Task: estimate the ML-DFT (PBEsol) result for Ba3Fe2O7 (I4/mmm).
Answer: phonon-limited resistivity at 300 K 61 μΩ cm

Task: estimate the ML-r2SCAN meta-GGA result for Y3O4 (Cmmm).
Answer: phonon-limited resistivity at 300 K 31.2 μΩ cm

Task: estimate the ML-DFT (PBEsol) result for TiUFe4 (P6/mmm, no. 191).
Answer: phonon-limited resistivity at 300 K 41.7 μΩ cm

Task: estimate the ML-r2SCAN meta-GGA result for MnZnNi2Pt10 (Pbam).
Answer: phonon-limited resistivity at 300 K 18.5 μΩ cm

Task: estimate the ML-DFT (PBEsol) result for LaPd2Cu3 (P6/mmm, no. 191).
Answer: phonon-limited resistivity at 300 K 13.2 μΩ cm

Q: What does ML-r2SCAN meta-GGA give for Zr6PdPt3 (P-3m1, no. 164)?
A: The phonon-limited resistivity at 300 K is 71 μΩ cm.

Q: What does ML-r2SCAN meta-GGA give for GePd2Al6 (Pnma, no. 62)?
A: The phonon-limited resistivity at 300 K is 21.0 μΩ cm.

Task: estimate the ML-r2SCAN meta-GGA result for Ti11Sn3BC5 (I4/mcm).
Answer: phonon-limited resistivity at 300 K 50 μΩ cm